Machine-learning estimates, not calculations

{"compound": "4H-SiC", "space_group": "P6₃mc", "system": "complex formed by substitutional Al on the C site and substitutional P on the C site", "method": "ML-HSE06", "binding energy of the complex for neutral pair from neutral constituents (energy cost of separating the pair) [eV]": 2.15}
{"compound": "wurtzite GaN", "space_group": "P63mc", "system": "Re on Ga's site next to interstitial K", "method": "estimated HSE06", "remark": "shallow levels aren't counted", "(2+/+) double donor level above the valence band [eV]": 1.99}
{"compound": "cubic Y₂O₃", "system": "complex formed by substitutional Mg on the Y site and substitutional Ti on the Y site", "method": "ML-HSE06", "remark": "shallow levels aren't counted", "(0/-) acceptor level above the valence band [eV]": 4.07}
{"compound": "zircon-type HfSiO₄", "system": "complex formed by substitutional Lu on the Si site and N at an interstitial site", "method": "ML-estimated HSE06", "remark": "shallow levels aren't counted", "(2-/3-) triple acceptor level above the valence band [eV]": 5.45}
{"compound": "2H-MoS₂", "space_group": "P6₃/mmc", "system": "complex formed by substitutional C on the S site and substitutional Ca on the Mo site", "method": "surrogate HSE06", "binding energy of the complex for C_S⁰ + Ca_Mo⁻ → (C_S–Ca_Mo)⁻ (energy cost of separating the pair) [eV]": 1}
{"compound": "monoclinic ZrO₂", "space_group": "P2₁/c", "system": "complex formed by substitutional As on the O site and substitutional W on the Zr site", "method": "ML-predicted HSE06", "binding energy of the complex for As_O⁵⁺ + W_Zr²⁺ → (As_O–W_Zr)⁷⁺ (energy cost of separating the pair) [eV]": -1.3}
{"compound": "alpha-Al₂O₃", "system": "complex formed by substitutional C on the O site and F at an interstitial site", "method": "ML-HSE06", "remark": "shallow levels aren't counted", "(0/-) acceptor level above the valence band [eV]": 3.85}
{"compound": "c-In₂O₃", "system": "complex formed by F at an interstitial site and Ni at an interstitial site", "method": "surrogate HSE06", "remark": "shallow levels aren't counted", "(+/0) donor level above the valence band [eV]": 2.43}
{"compound": "ferroelectric orthorhombic HfO₂", "system": "complex formed by substitutional Cu on the Hf site and substitutional Ti on the Hf site", "method": "ML-predicted HSE06", "remark": "shallow levels aren't counted", "(-/2-) double acceptor level below the conduction band [eV]": 4.23}
{"compound": "zinc-blende InP", "space_group": "F4̄3m", "system": "complex formed by substitutional Lu on the In site and substitutional O on the P site", "method": "ML-estimated HSE06", "binding energy of the complex for n-type limit, E_F = E_c (energy cost of separating the pair) [eV]": 0.57}
{"compound": "wurtzite BeO", "space_group": "P6₃mc", "system": "complex formed by substitutional As on the O site and Cu at an interstitial site", "method": "ML-predicted HSE06", "binding energy of the complex for As_O⁺ + Cuᵢ²⁺ → (As_O–Cuᵢ)³⁺ (energy cost of separating the pair) [eV]": -0.5}
{"compound": "HfZrO4", "space_group": "Pc", "system": "Cu on Hf's site next to interstitial Fe, an ordered alloy", "method": "estimated HSE06", "remark": "shallow levels aren't counted", "(3-/4-) transition level above the valence band [eV]": 5.52}
{"compound": "α-quartz SiO₂", "space_group": "P3₂21", "system": "complex formed by substitutional Ge on the Si site and Li at an interstitial site", "method": "estimated HSE06", "binding energy of the complex for neutral pair from neutral constituents (energy cost of separating the pair) [eV]": 1.8}
{"compound": "hexagonal La₂O₃", "system": "complex formed by substitutional C on the O site and Na at an interstitial site", "method": "surrogate HSE06", "remark": "shallow levels aren't counted", "(3+/+) transition level above the valence band [eV]": 2.83}
{"compound": "wurtzite AlN", "space_group": "P6₃mc", "system": "Mnᵢ diffusion, singly positive", "method": "ML-estimated HSE06", "migration barrier [eV]": 2.65}
{"compound": "beta-Ga₂O₃", "system": "complex formed by substitutional P on the Ga site and Co at an interstitial site", "method": "ML-predicted HSE06", "binding energy of the complex for P_Ga²⁺ + Coᵢ²⁺ → (P_Ga–Coᵢ)⁴⁺ (energy cost of separating the pair) [eV]": -1.27}
{"compound": "diamond cubic Si", "space_group": "Fd3̄m", "system": "complex formed by Co at an interstitial site and O at an interstitial site", "method": "ML-estimated HSE06", "binding energy of the complex for neutral pair from neutral constituents (energy cost of separating the pair) [eV]": 0.39}
{"compound": "β-Si₃N₄", "system": "complex formed by substitutional Te on the N site and a N monovacancy", "method": "estimated HSE06", "binding energy of the complex for Te_N⁰ + V_N⁻ → (Te_N–V_N)⁻ (energy cost of separating the pair) [eV]": 2.77}
{"compound": "quartz-type GeO₂", "system": "complex formed by substitutional Ca on the Ge site and vanadium at an interstitial site", "method": "ML-estimated HSE06", "binding energy of the complex for neutral pair from neutral constituents (energy cost of separating the pair) [eV]": 6.63}
{"compound": "rock-salt MgO", "space_group": "Fm3̄m", "system": "vacancy-assisted diffusion of substitutional Fe on Mg sites, doubly negative", "method": "surrogate r2SCAN", "migration barrier [eV]": 2.1}
{"compound": "tetragonal SrTiO3", "space_group": "I4/mcm", "system": "Fe on Ti's site next to Si on Sr's site", "method": "ML-HSE06", "binding energy of the complex for Fe_Ti⁻ + Si_Sr⁰ → (Fe_Ti–Si_Sr)⁻ (energy cost of separating the pair) [eV]": 0.11}
{"compound": "cubic Sc2O3", "space_group": "Ia-3", "system": "Sb on Sc's site next to a vacancy of Sc", "method": "ML-HSE06", "binding energy of the complex for Sb_Sc⁰ + V_Sc³⁻ → (Sb_Sc–V_Sc)³⁻ (energy cost of separating the pair) [eV]": 0.36}
{"compound": "diamond-cubic Ge", "space_group": "Fd3̄m", "system": "Pᵢ diffusion, singly positive", "method": "ML-r2SCAN", "migration barrier [eV]": 0.44}
{"compound": "cubic GaAs", "system": "complex formed by substitutional Ge on the Ga site and substitutional N on the As site", "method": "estimated HSE06", "remark": "shallow levels aren't counted", "(0/-) acceptor level above the valence band [eV]": 1.13}
{"compound": "h-BN", "system": "complex formed by substitutional Ca on the B site and substitutional Sn on the B site", "method": "ML-predicted HSE06", "binding energy of the complex for neutral pair from neutral constituents (energy cost of separating the pair) [eV]": 3.05}
{"compound": "wurtzite ZnO", "space_group": "P63mc", "system": "Cu on Zn's site next to interstitial N", "method": "ML-estimated HSE06", "binding energy of the complex for Cu_Zn⁰ + Nᵢ⁰ → (Cu_Zn–Nᵢ)⁰ (energy cost of separating the pair) [eV]": 0.64}
{"compound": "tetragonal SnO", "space_group": "P4/nmm", "system": "vacancy-assisted diffusion of substitutional As on O sites, singly negative", "method": "ML-predicted HSE06", "migration barrier [eV]": 2.19}